compound, space group, theory, compression modulus [GPa]
SrPd₂Hg₂, "I4/mmm, tetragonal", ML-DFT (r2SCAN), 72
RbTlO₆, "I4/mcm, tetragonal", ML-DFT (r2SCAN), 25.5